Approximate values: calculated results with some random noise added.

Approximate DFT-r2SCAN charge-state transition level (0/-1) referenced to the VBM for Al on Mg's site next to a vacancy of Mg in MgO (Fm-3m): 0.1 eV.
With approximate PBE0, the charge-state transition level (0/-1) referenced to the VBM for a Ta–N defect pair (Ta_Hf–N_O) in hafnium oxide (HfO2) (Pca2_1) is 5.7 eV.
Checked the approximate PBE0 charge-state transition level (+6/+3) referenced to the VBM for a vacancy–C defect pair (v_O–C_O) in ordered Hf0.5Zr0.5O2 (Pc, compositionally ordered alloy) (remark: the host may rearrange around C_O–v_O(+6); C_O–v_O(+6) may not be converged) and got 3.15 eV.
The entry for a Li–vacancy defect pair (Li_i–v_Si) in quartz (silica) (P3_221) (remark: the atom fills the vacancy; v_Si–Li_i(-3) may not be converged) records the approximate PBE0 charge-state transition level (-2/-3) referenced to the VBM as 4.8 eV.
Estimated charge-state transition level (+2/0) referenced to the VBM for a H–Ge defect pair (H_i–Ge_Ga) in hexagonal gallium nitride (approximate DFT-HSE06): about 2.4 eV.
This section concerns Ca on Ga's site next to interstitial F in wurtzite GaN (P63mc) (remark: Ca_Ga–F_i(+1) can rearrange into a lower defect; Ca_Ga–F_i(0) can rearrange into a lower defect; Ca_Ga–F_i can rearrange into a lower defect), whose charge-state transition level (+1/0) referenced to the VBM in approximate DFT-HSE06 is about 0.57 eV.
This section concerns Ga on Hf's site next to N on O's site in HfZrO4 (Pc, an ordered alloy) (remark: Ga_Hf–N_O(+4) has rearranged away from the named sites), whose charge-state transition level (+4/+3) referenced to the VBM in approximate DFT-r2SCAN is about 0.11 eV.
